## trigonal AlSiP (P3m1, #156), at 300 K
ML-r²SCAN+rVV10 results
lattice thermal conductivity κ_l in the absence of isotopic disorder: 91 W/(m K)

## hexagonal Rb24MnSn3O20 (P6_3cm, #185)
ML-DFT (r2SCAN) results
mean κ_lat at 300 K with no phonon–isotope scattering (r2SCAN phonon BTE): 0.72 W/(m K)

## Ir2WO6 (P-31m), temperature: 300
ML-DFT (r2SCAN) results
mean κ_lat at 300 K with no phonon–isotope scattering (r2SCAN phonon BTE): 39 W/(m K)

## monoclinic Be3P2 (C2/c, #15), at 300 K
ML-DFT (r2SCAN) results
lattice thermal conductivity κ_l in the absence of isotopic disorder: 14.5 W/(m K)

## YScSe3 (P21/m)
ML-r²SCAN+rVV10 results
mean κ_lat at 300 K with no phonon–isotope scattering (r2SCAN phonon BTE): 3.3 W/(m K)

## monoclinic NaPr2(SeO4)2F3 (C2/c, #15), at 300 K
ML-DFT (r2SCAN) results
lattice thermal conductivity κ_l in the absence of isotopic disorder: 1.68 W/(m K)

## monoclinic SnHg2Sb2Se7 (C2/m, #12), at 300 K
ML-r²SCAN+rVV10 results
lattice thermal conductivity κ_l in the absence of isotopic disorder: 0.76 W/(m K)

## tetragonal Sc2Ni2O5 (P4_2/m, #84), at 300 K
ML-r²SCAN+U results
lattice thermal conductivity κ_l in the absence of isotopic disorder: 13.9 W/(m K)

## trigonal Ge3P4 (P31c, #159), temperature: 300
ML-DFT (r2SCAN) results
mean κ_lat at 300 K with no phonon–isotope scattering (r2SCAN phonon BTE): 23.2 W/(m K)

## tetragonal CrZrSnO6 (P4_2nm, #102), at 300 K
ML-r²SCAN+U results
lattice thermal conductivity κ_l in the absence of isotopic disorder: 8.0 W/(m K)

## monoclinic K6SBr2O (P2_1/m, #11), at 300 K
ML-r²SCAN+rVV10 results
lattice thermal conductivity κ_l in the absence of isotopic disorder: 0.63 W/(m K)

## monoclinic CaFe2Si4O12 (C2, #5), at 300 K
ML-r²SCAN+U results
lattice thermal conductivity κ_l in the absence of isotopic disorder: 6.1 W/(m K)

## CaHoGaO4 (Pnma), at 300 K
ML-r²SCAN+U results
lattice thermal conductivity κ_l in the absence of isotopic disorder: 9.5 W/(m K)

## orthorhombic Ba14Sm7Y7TeSe36 (Cmc2_1, #36)
ML-r²SCAN+rVV10 results
mean κ_lat at 300 K with no phonon–isotope scattering (r2SCAN phonon BTE): 0.91 W/(m K)

## rhombohedral Pb6ScGa(BO3)6 (R-3, #148)
ML-DFT (r2SCAN) results
mean κ_lat at 300 K with no phonon–isotope scattering (r2SCAN phonon BTE): 1.36 W/(m K)

## orthorhombic MnCu21Bi7S23 (P2_12_12_1, #19)
ML-DFT (r2SCAN) results
mean κ_lat at 300 K with no phonon–isotope scattering (r2SCAN phonon BTE): 0.96 W/(m K)

## Ni16SnSi7O32 (P-43m), at 300 K
ML-r²SCAN+U results
lattice thermal conductivity κ_l in the absence of isotopic disorder: 14.0 W/(m K)

## rhombohedral La2AlWO6 (R3, #146), at 300 K
ML-r²SCAN+U results
lattice thermal conductivity κ_l in the absence of isotopic disorder: 4.4 W/(m K)

## rhombohedral K3(CO3)F (R-3c, #167), at 300 K
ML-DFT (r2SCAN) results
lattice thermal conductivity κ_l in the absence of isotopic disorder: 0.86 W/(m K)

## rhombohedral K3CrCl6 (R-3c, #167), at 300 K
ML-r²SCAN+U+rVV10 results
lattice thermal conductivity κ_l in the absence of isotopic disorder: 0.74 W/(m K)

## Zn2PbO4 (Pnma)
ML-DFT (r2SCAN) results
mean κ_lat at 300 K with no phonon–isotope scattering (r2SCAN phonon BTE): 6.3 W/(m K)

## orthorhombic KIO3 (Pmn2_1, #31), temperature: 300
ML-DFT (r2SCAN) results
mean κ_lat at 300 K with no phonon–isotope scattering (r2SCAN phonon BTE): 0.98 W/(m K)

## orthorhombic CaBiO2Cl (Cmcm, #63), at 300 K
ML-DFT (r2SCAN) results
lattice thermal conductivity κ_l in the absence of isotopic disorder: 3.4 W/(m K)

## cubic MgZnHg3S5 (P-43m, #215), at 300 K
ML-DFT (r2SCAN) results
lattice thermal conductivity κ_l in the absence of isotopic disorder: 0.84 W/(m K)